Surrogate-model predictions for real and hypothetical materials (not simulated directly)

[ML-r2SCAN meta-GGA] La3Y2In in P-1: imaginary dielectric function ε2(633 nm) = 22
[ML-r2SCAN meta-GGA] intermetallic LaAu₂AlSn in P4/nmm, tetragonal: cohesive energy with SOC = 4.3 eV atom⁻¹
[ML-r²SCAN + spin-orbit coupling] Ag₂SnSe₃S₂ in Cmc2₁, orthorhombic: valence-band spin-splitting energy = 4.3 meV
[ML-r²SCAN+U] gallium aluminum vanadium oxide Ga₂AlVO₆ in C2/c, monoclinic, 300 K: frequency at which the normalised accumulated lattice thermal conductivity reaches 90% = 192 1/cm
[ML-r2SCAN meta-GGA] intermetallic Ce₂Zn₅Pb in Cmcm, orthorhombic: spin polarization at EF = 37 %
[ML-r2SCAN meta-GGA] CsKBeH4Cl2 in P1, at 300 K: median τ of heat-carrying phonons = 4 ps
[ML-r2SCAN meta-GGA] PoS in P4₂/m, tetragonal: width of the widest forbidden frequency range between phonon bands = 44 1/cm
[ML-r2SCAN meta-GGA] intermetallic NbNiOs in Pnma, orthorhombic: dip reflectance = 57 %